Estimates, from a fitted model

ML-estimated bandgap [eV]
Ag₂PtPb₃Cl₆O₂₄ is 2.8
CaMg2CuO4 is 2.0
InRb₀.₇₅Ag₀.₂₅W₂O₈ is 3.8
La₂NbPO₈ is 4.3
Cu₃As₁.₉₈P₀.₀₂O₈ is 2.7
Rb₂CuSi₂As₄O₁₆ is 3.3
Ba₁.₃₇Sr₀.₆₃ZnWO₆ is 3.6
PbBr₁.₉F₀.₁ (Pnma) is 3.7
Dy₀.₄Nd₁.₆SnS₅ is 1.5
Rb₀.₉₅Cs₀.₀₅Cl is 8.3
NdZnP₀.₁₅Bi₀.₈₅O is 0.79
KAg2BiS3 is 1.5
EuSiSe3 is 2.0
Cs₂SnI₀.₅₁Cl₅.₄₉ is 3.5
Rb₃Sb₂Cl₆.₇₄I₂.₂₆ is 2.5
Dy₂S₂.₁Te₀.₉ is 2.2
LiZn₄SbS₇ is 2.5
AgAl₀.₈₃Ga₀.₁₇Te₂ (I-42d) is 2.0
Na₂Ti₃Cl₇.₆Br₀.₄ is 1.9
K₂RbVS₄ is 2.3
Li₀.₅Zn₀.₆₆Ge₁.₅Ga₀.₃₄N₃ is 3.3
MoS0.83Se1.17 is 1.7
Cd₆S₅Cl₂ is 2.4
Rb₂NaAuCl₆ is 1.9
TlInO2 is 2.4
ordered Hg₀.₇₅Cd₀.₂₅S is 1.1
KCd₀.₉₈Sr₀.₀₂CO₃F is 5.3
Ni₂NaZn₃Se₅ is 1.0
Pb₀.₇Sr₀.₃S is 1.6
CuGa₀.₁₂Cr₀.₈₈O₂ is 3.1
Sn₀.₁₄Ge₀.₈₆Se is 1.0
HoGaO₃ is 5.1